Estimates from a network trained on simulations (not simulated directly)

Task: estimate the ML-r2SCAN+rVV10 result for CaAcAgTe3 (calcium actinium silver telluride) in P21/m (temperature: 300).
Answer: r2SCAN-BTE orientationally averaged lattice thermal conductivity at 300 K in the isotopically pure limit 1.18 W/(m K)

Q: What does ML-r2SCAN+rVV10 give for Mo2TeSe3 in P3m1?
A: The r2SCAN-BTE orientationally averaged lattice thermal conductivity at 300 K in the isotopically pure limit is 27.3 W/(m K).

Q: What does ML-DFT (r2SCAN) give for Li6PS5At in Cc (at 300 K)?
A: The κ_lat without phonon-isotope scattering is 1.33 W/(m K).

Task: estimate the ML-DFT (r2SCAN) result for KGeON in Pca21 (at 300 K).
Answer: κ_lat without phonon-isotope scattering 4.2 W/(m K)

Task: estimate the ML-DFT (r2SCAN) result for KSrCrO4 (potassium strontium chromium oxide) in Pnma (temperature: 300).
Answer: r2SCAN-BTE orientationally averaged lattice thermal conductivity at 300 K in the isotopically pure limit 1.30 W/(m K)

Task: estimate the ML-r2SCAN+rVV10 result for V3ZnGa2Se19 (vanadium zinc gallium selenide) in C2 (temperature: 300).
Answer: r2SCAN-BTE orientationally averaged lattice thermal conductivity at 300 K in the isotopically pure limit 0.95 W/(m K)

Task: estimate the ML-DFT (r2SCAN) result for MgBe3Se4 (magnesium beryllium selenide) in P-4m2 (temperature: 300).
Answer: r2SCAN-BTE orientationally averaged lattice thermal conductivity at 300 K in the isotopically pure limit 34 W/(m K)

Q: What does ML-r2SCAN+U give for NiSe6O13 in R-3 (at 300 K)?
A: The κ_lat without phonon-isotope scattering is 1.69 W/(m K).

Q: What does ML-DFT (r2SCAN) give for Ag6SnWS8 (silver tin tungsten sulfide) in F-43m (at 300 K)?
A: The κ_lat without phonon-isotope scattering is 0.66 W/(m K).

Q: What does ML-r2SCAN+rVV10 give for MgInSbTe in R3m (at 300 K)?
A: The κ_lat without phonon-isotope scattering is 9.3 W/(m K).

Task: estimate the ML-DFT (r2SCAN) result for magnesium germanium nitride in I-42d (at 300 K).
Answer: κ_lat without phonon-isotope scattering 76 W/(m K)

Task: estimate the ML-r2SCAN+U result for MoRhGeO6 in P42nm (at 300 K).
Answer: κ_lat without phonon-isotope scattering 26.6 W/(m K)

Q: What does ML-r2SCAN+U give for CoPt3O6 (cobalt platinum oxide) in Cmmm (at 300 K)?
A: The κ_lat without phonon-isotope scattering is 29.7 W/(m K).

Q: What does ML-r2SCAN+U give for VSi(BO3)2 in R-3 (at 300 K)?
A: The κ_lat without phonon-isotope scattering is 35 W/(m K).

Q: What does ML-DFT (r2SCAN) give for Bi2MgSe4 (bismuth magnesium selenide) in P4122 (at 300 K)?
A: The κ_lat without phonon-isotope scattering is 1.19 W/(m K).

Task: estimate the ML-r2SCAN+rVV10 result for BiGaSe in Pm (at 300 K).
Answer: κ_lat without phonon-isotope scattering 3.20 W/(m K)

Q: What does ML-DFT (r2SCAN) give for K2Rb5Na3Zn15O20 in Cm?
A: The r2SCAN-BTE orientationally averaged lattice thermal conductivity at 300 K in the isotopically pure limit is 1.68 W/(m K).

Q: What does ML-DFT (r2SCAN) give for SrNaRhO6 (strontium sodium rhodium oxide) in P312 (at 300 K)?
A: The κ_lat without phonon-isotope scattering is 3.5 W/(m K).

Task: estimate the ML-r2SCAN+U result for MgCoSi2O6 in P-1 (at 300 K).
Answer: κ_lat without phonon-isotope scattering 8.8 W/(m K)

Q: What does ML-DFT (r2SCAN) give for ZrSn7O16 in Immm (at 300 K)?
A: The κ_lat without phonon-isotope scattering is 28.6 W/(m K).

Q: What does ML-DFT (r2SCAN) give for Zn5OS4 in I-4m2 (at 300 K)?
A: The κ_lat without phonon-isotope scattering is 16.4 W/(m K).

Task: estimate the ML-DFT (r2SCAN) result for AgRhF4 (silver rhodium fluoride) in R3m (temperature: 300).
Answer: r2SCAN-BTE orientationally averaged lattice thermal conductivity at 300 K in the isotopically pure limit 1.53 W/(m K)

Q: What does ML-DFT (r2SCAN) give for CaZrInB5O12 in R-3?
A: The r2SCAN-BTE orientationally averaged lattice thermal conductivity at 300 K in the isotopically pure limit is 5.3 W/(m K).

Q: What does ML-DFT (r2SCAN) give for Rb2Dy6Ge2Te7S7 in P-1 (at 300 K)?
A: The κ_lat without phonon-isotope scattering is 0.65 W/(m K).